Predictions of a model fitted to DFT for real and hypothetical materials (not calculations)

[ML-HSE06] monoclinic Ti2TeSe6 in No. 12, antisite tellurium on the titanium sublattice (TeTi) (remark: further charges may be stable): transition level above valence band (+1/0) = 0.11 eV
[ML-HSE06] tetragonal HfTaPO6 in No. 102: electronic permittivity = 4.29
[ML-r²SCAN with HSE06 band edges] rhombohedral RaSiO3 in No. 166, substitutional potassium impurity at the radium site (KRa), in the growth environment that most promotes this defect (remark: further charges may be stable): formation energy with Fermi level in mid gap = -0.79 eV
[ML-HSE06] triclinic Hg3Sb3F22 in No. 1: predicted band gap = 2.72 eV
[ML-r²SCAN with HSE06 band edges] tetragonal Cu2AlBS4 in No. 82, substitutional gold impurity at the aluminum site (AuAl), in the growth environment that most promotes this defect (remark: further charges may be stable): formation energy with Fermi level in mid gap = 0.32 eV
[ML-r2SCAN] rhombohedral La2Fe3Ge in No. 166: predicted band gap = 0.00 eV
[ML-r2SCAN] a-Ga0.65Al0.21W0.09Ge0.05O1.66 (remark: a learned potential made the glass): static dielectric constant = 10.3
[ML-r2SCAN] triclinic ZrRh4Pt7 in No. 2: predicted band gap = 0.00 eV